Surrogate-model predictions

When a defect pair of Sr replacing Si and Sc replacing Si in beta-trisilicon tetranitride is calculated with estimated HSE06 (remark: shallow levels aren't counted), the (0/+) donor level above the valence band is 0.61 eV. We ran ML-HSE06 on interstitial Fe next to interstitial Hf in HfO2 [Pca21] (remark: shallow levels aren't counted) and found that its (2+/4+) transition level above the valence band is 3.7 eV. We ran ML-estimated HSE06 on a defect pair of a N interstitial and Ag replacing Al in theta-aluminum(III) oxide (remark: shallow levels aren't counted) and found that its (-/0) acceptor level above the valence band is 2.32 eV. We ran ML-estimated HSE06 on P on O's site next to interstitial N in alpha-quartz SiO2 [P3221] (remark: shallow levels aren't counted) and found that its (2+/3+) triple donor level above the valence band is 0.36 eV. We ran ML-predicted HSE06 on a defect pair of a Mn interstitial and Na replacing Zn in indium gallium zinc oxide (InGaZnO4) [No. 10] (compositionally ordered alloy) (remark: shallow levels aren't counted) and found that its (+/2+) double donor level above the valence band is 1.47 eV. When a defect pair of La replacing Al and C replacing As in zincblende aluminium arsenide [No. 216] is calculated with surrogate HSE06 (remark: shallow levels aren't counted), the (-/0) acceptor level above the valence band is 0.06 eV. When a defect pair of W replacing Hf and Ti replacing Hf in hafnium zirconate (HfZrO4) [No. 7] (compositionally ordered alloy) is calculated with ML-predicted HSE06 (remark: shallow levels aren't counted), the (3+/4+) transition level above the valence band is 0.22 eV. When a defect pair of Zr replacing Cd and Y replacing Cd in zincblende cadmium(II) telluride [No. 216] is calculated with ML-estimated HSE06 (remark: shallow levels aren't counted), the (+/3+) transition level above the valence band is 1.13 eV. When C on Ga's site next to interstitial H in beta-Ga2O3 [C2/m] is calculated with estimated HSE06 (remark: shallow levels aren't counted), the (0/2+) transition level above the valence band is 3.67 eV. When C on Zr's site next to Cl on O's site in monoclinic ZrO2 [P21/c] is calculated with ML-predicted HSE06 (remark: shallow levels aren't counted), the (4-/3-) transition level above the valence band is 5.09 eV. We ran estimated HSE06 on a defect pair of a Fe interstitial and Na replacing Ga in wurtzite gallium mononitride (remark: shallow levels aren't counted) and found that its (+/2+) double donor level above the valence band is 0.2 eV. When a defect pair of a Mn interstitial and Mg replacing In in c-diindium trioxide is calculated with ML-estimated HSE06 (remark: shallow levels aren't counted), the (0/+) donor level above the valence band is 2.48 eV. We ran estimated HSE06 on a defect pair of a vacant Si site and Fe replacing Si in zircon-type ZrSiO4 (remark: shallow levels aren't counted) and found that its (5-/4-) transition level above the valence band is 3.35 eV. We ran estimated HSE06 on a defect pair of Sc replacing B and Sc replacing B in cubic boron monoarsenide [No. 216] (remark: shallow levels aren't counted) and found that its (0/+) donor level above the valence band is 0.01 eV. We ran ML-HSE06 on a defect pair of a C interstitial and a substitutional N dopant in diamond-cubic germanium (remark: shallow levels aren't counted) and found that its (-/0) acceptor level above the valence band is 0.52 eV. When Be on Hf's site next to Lu on Hf's site in HfSiO4 [I41/amd] is calculated with estimated HSE06 (remark: shallow levels aren't counted), the (3-/2-) triple acceptor level above the valence band is 1.85 eV. We ran ML-estimated HSE06 on Hf on Ga's site next to Se on Sb's site in zinc-blende GaSb [F-43m] (remark: shallow levels aren't counted) and found that its (0/2+) transition level above the valence band is 0.5 eV. When a defect pair of a vacant Si site and a N antisite on the Si site in disilicon dinitride oxide (Si2N2O) [No. 36] is calculated with estimated HSE06 (remark: shallow levels aren't counted), the (-/0) acceptor level above the valence band is 1.98 eV. When a defect pair of a H interstitial and C replacing O in anatase (titanium(IV) oxide) is calculated with ML-estimated HSE06 (remark: shallow levels aren't counted), the (5+/7+) transition level above the valence band is 2.32 eV. We ran estimated HSE06 on a defect pair of the F self-interstitial and C replacing Ca in fluorite calcium difluoride (remark: shallow levels aren't counted) and found that its (5-/3-) transition level above the valence band is 8.5 eV. We ran ML-HSE06 on a defect pair of a Cr interstitial and Se replacing P in zincblende indium monophosphide (remark: shallow levels aren't counted) and found that its (2+/3+) triple donor level above the valence band is 0.03 eV. When a defect pair of a N interstitial and Na replacing C in 4H-carborundum is calculated with ML-HSE06 (remark: shallow levels aren't counted), the (2+/3+) triple donor level above the valence band is 0.17 eV. When a defect pair of Zr replacing Sn and Fe replacing Sn in α-tin(II) oxide [No. 129] is calculated with ML-HSE06 (remark: shallow levels aren't counted), the (0/+) donor level above the valence band is 0.36 eV. We ran ML-predicted HSE06 on a defect pair of a Cr interstitial and Si replacing Zn in cubic zinc monosulfide (remark: shallow levels aren't counted) and found that its (3+/4+) transition level above the valence band is 0.14 eV. We ran ML-predicted HSE06 on a defect pair of a Co interstitial and La replacing Zn in wurtzite zinc monoxide [No. 186] (remark: shallow levels aren't counted) and found that its (2+/3+) triple donor level above the valence band is 0.75 eV. When N on O's site next to interstitial Fe in cubic Y2O3 [Ia-3] is calculated with estimated HSE06 (remark: shallow levels aren't counted), the (0/+) donor level above the valence band is 2.9 eV. We ran estimated HSE06 on a defect pair of a H interstitial and La replacing Ge in quartz-type germanium(IV) oxide (remark: shallow levels aren't counted) and found that its (0/+) donor level above the valence band is 1.29 eV. When a defect pair of Sn replacing La and Na replacing La in hexagonal lanthanum sesquioxide is calculated with ML-predicted HSE06 (remark: shallow levels aren't counted), the (3-/-) transition level above the valence band is 3.82 eV. When a defect pair of a C interstitial and a substitutional P dopant in c-elemental silicon is calculated with ML-estimated HSE06 (remark: shallow levels aren't counted), the (0/+) donor level above the valence band is 0.57 eV.